Machine-learning estimates, not calculations

Formula & Functional & Remark & Ideal work of separation [J/m2] \\
\hline
P-3m1 Ta2C(01-11) on P-4m2 InGaAs2(100) [zincblende (110)] & ML-estimated r²SCAN+rVV10 & this method failed a lab check: work of separation & 1.8 \\
OsAl$_{2}$(001) [I4/mmm] grown on AlP(100) [F-43m] & ML-estimated r²SCAN+rVV10 & - & 1.9 \\
CuAl$_{2}$(211) [I4/mcm] grown on TaTe$_{2}$(20-1) [C2/m] & ML-estimated r²SCAN+rVV10 & - & 0.9 \\
P4/nmm Ta2Se(001) on Cmc21 Ag2GeS3(110) & ML-estimated r²SCAN+rVV10 & this method failed a lab check: work of separation & 0.4 \\
IrO2(100) on a RbLaS2(10-14) substrate & ML-estimated r²SCAN+rVV10 & this method failed a lab check: work of separation & 1.4 \\
Pb(100) [Fm-3m] grown on PtTe$_{2}$(0001) [P-3m1] & ML-estimated r²SCAN+rVV10 & - & 0.6 \\
La(111) [Fm-3m] grown on Re(0001) [P6$_{3}$/mmc] & ML-estimated r²SCAN+rVV10 & - & 3.4 \\
R-3m BaSiF6(11-20) on Fm-3m Na2S(111) & ML-estimated r²SCAN+rVV10 & - & 0.4 \\
Fd-3m LuRh2(100) on P63/mmc MnAs(10-10) & ML-estimated r²SCAN+rVV10 & - & 2.7 \\
Tl(10-11) [P6$_{3}$/mmc] grown on BeSe(111)A [F-43m] & ML-estimated r²SCAN+rVV10 & this method failed a lab check: work of separation & 0.5 \\
LaMg(110) [Pm-3m] grown on Mg$_{2}$Ge(110) [Fm-3m] & ML-estimated r²SCAN+rVV10 & this method failed a lab check: work of separation & 1.6 \\
Pt$_{2}$Si$_{3}$(0001) [P6$_{3}$/mmc] grown on PtSn(10-10) [P6$_{3}$/mmc] & ML-estimated r²SCAN+rVV10 & - & 1.9 \\
ZrN(100) [Fm-3m] grown on LaPt$_{2}$(111) [Fd-3m] & ML-estimated r²SCAN+rVV10 & - & 2 \\
Ca(111)/wurtzite-structured BeO(10−10) interface & ML-estimated r²SCAN+rVV10 & this method failed a lab check: a work of adhesion's change between two substrates & 0.5 \\
SrZn$_{2}$P$_{2}$(0001) [P-3m1] grown on Rb$_{2}$O(111) [Fm-3m] & ML-estimated r²SCAN+rVV10 & - & 0.4 \\
Cu$_{6}$Sn$_{5}$(110) [C2/c] grown on Ag$_{2}$F(01-11) [P-3m1] & ML-estimated r²SCAN+rVV10 & - & 1.5 \\
Ta$_{2}$C(0001) [P-3m1] grown on Bi(0001) [R-3m] & ML-estimated r²SCAN+rVV10 & - & 1.6 \\
TbHg(100) [Pm-3m] grown on LuMg(100) [Pm-3m] & ML-estimated r²SCAN+rVV10 & - & 2.8 \\
Zr$_{3}$AlN(001) [Cmcm] grown on Ge(100) [Fd-3m] & ML-estimated r²SCAN+rVV10 & this method failed a lab check: work of separation & 2.3 \\
Bi$_{2}$Ir$_{2}$O$_{7}$(110) [Fd-3m] grown on Ta$_{2}$Te$_{3}$(20-1) [C2/m] & ML-estimated r²SCAN+rVV10 & - & 0.8 \\
Re(0001) [P6$_{3}$/mmc] grown on Sr$_{3}$V$_{2}$O$_{8}$(0001) [R-3m] & ML-estimated r²SCAN+rVV10 & this method failed a lab check: work of separation & 0.9 \\
MgCu2(100) on a Cs2PtCl6(100) substrate & ML-estimated r²SCAN+rVV10 & this method failed a lab check: work of separation & 0.3 \\
P6/mmm HfB2(10-11) on Fd-3m LaNi2(111) & ML-estimated r²SCAN+rVV10 & - & 3 \\
Li$_{2}$O(111) [Fm-3m] grown on Zr$_{2}$N$_{2}$S(0001) [P6$_{3}$/mmc] & ML-estimated r²SCAN+rVV10 & - & 0.4 \\
Fm-3m YSb(100) on Fm-3m Pb(100) & ML-estimated r²SCAN+rVV10 & - & 0.7 \\
Co(10-10) [P6$_{3}$/mmc] grown on Ni$_{3}$Se$_{2}$(10-11) [R32] & ML-estimated r²SCAN+rVV10 & - & 2.3 \\
FeP$_{2}$(001) [Pnnm] grown on RbYS$_{2}$(10-14) [R-3m] & ML-estimated r²SCAN+rVV10 & - & 0.7 \\
TaN(10-10) [P-6m2] grown on NaYS$_{2}$(10-14) [R-3m] & ML-estimated r²SCAN+rVV10 & this method failed a lab check: work of separation & 0.5 \\
Fm-3m AgCl(100) on I4/mmm PbF4(001) & ML-estimated r²SCAN+rVV10 & - & 0.6 \\
P6/mmm CoSn(10-10) on P4/mmm CoPt(001) & ML-estimated r²SCAN+rVV10 & - & 4 \\
R-3 La4Ti3O12(01-12) on R-3m MgB9N(0001) & ML-estimated r²SCAN+rVV10 & - & 1.9 \\
ZrAl$_{3}$(001) [I4/mmm] grown on Ni$_{3}$Sn$_{4}$(001) [C2/m] & ML-estimated r²SCAN+rVV10 & - & 2.8 \\